Surrogate-model predictions for known or invented materials (not first-principles results)

When glassy Ti-Y-O-N (cation ratio Ti:Y = 56:44, N/(N+O) = 0.05) is calculated with ML-r²SCAN+rVV10 (remark: a learned potential made the glass), the Young's modulus is 122 GPa.